{"compound": "Rb13Ag2P5", "space_group": "P-3m1", "method": "ML-r2SCAN+rVV10", "formation energy [eV per atom]": -0.4}
{"compound": "SnBiPSe", "space_group": "R3m", "method": "ML-r2SCAN", "predicted band gap [eV]": 0.0}